Surrogate-model predictions

{"formula": "monoclinic hafnium(IV) oxide", "sg": "P21/c, monoclinic", "case": "sulfur at the oxygen position complexed with arsenic at the hafnium position", "xc": "surrogate HSE06", "binding energy of the complex (positive = bound) for neutral pair from neutral constituents [eV]": 1.28}